# Properties predicted by machine learning for possibly hypothetical materials (not first-principles results)

Ga₂S₃ (space group P6₁) by ML-r²SCAN+rVV10 → predicted band-gap energy 2.32 eV
Co5O8 (space group C2) by ML-r²SCAN+U → predicted band-gap energy 1.14 eV
MgHf5Cu6 (space group Immm) by ML-r²SCAN → predicted band-gap energy 0.00 eV
Mg₆Al₁₀Zn₃In₂₁Ag₁₂ (space group Pmm2) by ML-r²SCAN → predicted band-gap energy 0.00 eV